Formula, Symmetry, Case, Theory, Remark, Result
Co4Ge3Si, R3, -, ML-r²SCAN, -, estimated E_gap 0.00 eV
SiGe (93.75% Ge)/Si on Si0.03125Ge0.96875(001), -, -, ML-HSE06 + spin-orbit coupling, this method failed a lab check, valence band offset ΔE_v (positive if lower in the second layer) 0.49 eV
La3Zn3Sn3BiSb8, P2/m, -, ML-r2SCAN+rVV10, -, estimated E_gap 0.00 eV
La2Mg, P4/mmm, "Mg–La antisite pair, charge: 0", ML-r²SCAN, -, formation energy of a close antisite pair 0.67 eV
"crystalline Ti3Zn/HfSiO4, with 2 O/nm² at the interface", -, -, ML-r²SCAN, a learned potential made the glass, work of adhesion W_ad for rigid separation 2.78 J/m^2
Bi4SeTe5, P1, "(11-1) surface plane, from the bulk band edges", ML-HSE, -, ionization energy 5.18 eV
Sr2MgCrN4, C2/m, -, ML-r²SCAN, -, effective mass (holes) 1.67 m_0
Mg9AlZn3Sb6P3, C2, at 300 K, ML-r²SCAN, -, lattice contribution to thermal conductivity in the isotopically pure limit 1.54 W m-1 K-1
YTa3S6, P6322, temperature: 300, ML-r²SCAN, -, mean κ_lat at 300 K with no phonon–isotope scattering (r2SCAN phonon BTE) 15.2 W m-1 K-1
Ba2CuWO6, P-1, "Ta on W's site, in the growth that favours it most", ML-r2SCAN with HSE06 band edges, further charges may be stable, ΔH_f (E_F = E_VBM + E_g/2) 0.01 eV
monolayer SnS2 in contact with In (101), -, -, ML-r2SCAN+rVV10, -, work of adhesion W_adh for rigid separation 0.61 J/m^2
InGaAs (50% In)/In0.5Al0.5As0.3125P0.6875 on In0.25Al0.75As(001), -, -, ML-HSE06 + spin-orbit coupling, this method failed a lab check, conduction band offset ΔE_c (positive if lower in the first layer) 0.68 eV
NaZnGaGeP2S2, P-4, -, ML-r²SCAN, -, mean κ_lat at 300 K with no phonon–isotope scattering (r2SCAN phonon BTE) 4.9 W m-1 K-1
ZnPdZrSe4, Imma, (011) surface plane, an ML model of the study of adsorption in HSE06 (starting from r2SCAN's structures), -, E_ad of H using HSE06 -0.04 eV
HfPt2C3, Immm, (130) surface, ML-r²SCAN, -, workfunction 4.61 eV
CuAu(101) on GeO2(100) (rutile structure), -, -, ML-r2SCAN+rVV10, this method failed a lab check, ideal work of separation (W_sep) 0.56 J/m^2
GaAs/In0.3125Al0.6875As0.875P0.125 on GaAs(001), -, -, ML-HSE06 + spin-orbit coupling, this method failed a lab check, valence band offset ΔE_v (positive if lower in the second layer) 0.31 eV
N14H20O3, C2, -, ML-HSE, -, estimated E_gap 5.22 eV
CaCeO3, Pnma, -, "ML-r2SCAN, quasi-harmonic to first order", -, mean linear thermal expansion coefficient at 300 K from r2SCAN 9.7 ppm/K
K2Zr(NH2)6, I-4m2, -, "ML-HSE06 with spin-orbit coupling where it matters, over all directions", -, effective mass of electrons 0.60 m_0
LaAm3B2O9, Cmce, "La–Am antisite pair, charge: 0", ML-r²SCAN, -, formation energy of a close antisite pair 0.69 eV
Zn2Ni, Fddd, -, ML-r2SCAN+rVV10, -, bulk elastic modulus 142 GPa
Cd3HgSe4S9O3, C2/c, -, ML-r²SCAN, -, effective mass (holes) 3.3 m_0
CoIn2Se4, I-42m, -, ML-r2SCAN+rVV10, -, ΔH_f -0.58 eV per atom
ScNiSn2B3O11, P1, -, ML-r2SCAN and HSE06, -, low-frequency dielectric constant 9.6
"hexagonal InGaO3 (10-12)/cubic Ge (110), lattice match 3", -, -, ML-r2SCAN+rVV10 with HSE06 band edges, -, valence band offset ΔE_v (positive if lower in the substrate) -3.58 eV
Ti2Re, P42/mnm, (110) surface plane, ML-r²SCAN, -, surface formation energy 2.40 J/m^2
CaReO4, Cmcm, (001) surface plane, ML-r²SCAN, -, H adsorption energy (r2SCAN) -0.54 eV
Ti6Sn2As, P-62m, -, ML-GGA-PBEsol, -, estimated E_gap 0.00 eV
MgTiO3, R-3, "(10-14) surface plane, from the bulk band edges", ML-r²SCAN, -, ionization energy 7.69 eV
Ba2(H2PO3)2(C2O4), C2/c, -, ML-r2SCAN+rVV10, -, effective mass (holes) 7.1 m_0
a-Si0.7Mg0.3OxNy (N/(N+O) = 0.06), -, -, ML-HSE, a learned potential made the glass, estimated E_gap (incl. tail states) 4.93 eV